Estimated by a model fitted to DFT

Formula, Symmetry, System, Theory, Result
4H-SiC, -, Pd on Si's site next to interstitial N, estimated HSE06, binding energy (Fermi level at mid-gap) 1.2 eV
monoclinic HfO2, P21/c, C at an O site paired with W substituting for Hf, surrogate HSE06, binding energy (positive if they attract) (C_O(-2) + W_Hf(+1) → C_O–W_Hf(-1)) 2 eV